Output of a DFT surrogate for real and hypothetical materials (not first-principles results).

| Compound | Space group | System | Method | Remark | Result |
|---|---|---|---|---|---|
| Cu₄OF₆ | P1̄, #2 | - | ML-r²SCAN+U | - | electron effective mass 11 electron masses |
| cubic C(100)/YOF(0001) interface | - | - | ML-r²SCAN+rVV10 | this method failed a lab check | work of separation 0.4 J/m² |
| GdMoAsO | P4/nmm, #129 | (101) slab | ML-r²SCAN | - | surface energy 1.4 J/m² |
| a-Bi₀.₇₉B₀.₂₁O₁.₁₈₆N₀.₂₀₉ | - | - | ML-r²SCAN with HSE06's shift | a learned potential made the glass; this method failed a lab check | predicted Tauc gap 2.8 eV |